The (100) facet of Ca3In2P4 [C2/c] (from the bulk band edges) was studied in ML-r2SCAN meta-GGA, where its ionization potential (IP) equals 3.6 eV. lanthanum pyrosilicate [P-1] was studied in ML-HSE06 hybrid DFT, where its electronic contribution to the dielectric constant equals 3.2. Within ML-r2SCAN meta-GGA, molybdenum hemicarbide [Fddd] is found to have an E_form of -0.1 eV/atom. Within an ML model of a learned potential, amorphous Ga82Al18 oxynitride with 21% N is found to have a density ρ of 4.1 g/cc. Sb3SeC2 [P6_3/mmc] was studied in ML-GGA-PBEsol, where its resistivity ρ at 300 K equals 25 micro-ohm cm. amorphous B62Si32Sc6 oxynitride with 24% N was studied in ML-r²SCAN with HSE06's shift (remark: a learned potential made the glass; this method failed a lab check), where its estimated band gap energy by the Tauc method equals 5.3 eV. The Te_Cd defect in BaCd3Te4 [I-42m] was studied in ML-HSE06 hybrid DFT (remark: further charges may be stable), where its (1+/0) level relative to the valence band maximum equals 0.4 eV. Within ML-r²SCAN+U, CsMnSi3O9 [Cc] is found to have an estimated bandgap energy of 0.9 eV. C13H8Br2O [Ccc2] was studied in ML-r²SCAN+rVV10, where its CBM effective mass equals 5 mₑ. Within ML-HSE06 hybrid DFT, Sc2HfO5 [P2_1/c] is found to have an estimated bandgap energy of 5.7 eV. Within ML-r2SCAN meta-GGA, Ba2PtGa5 [Cmcm] is found to have an αV/3 at 300 K of 17 10⁻⁶/K. Ba(OH)F [P6_3mc] was studied in ML-r2SCAN meta-GGA, where its electronic contribution to the dielectric constant equals 2.5.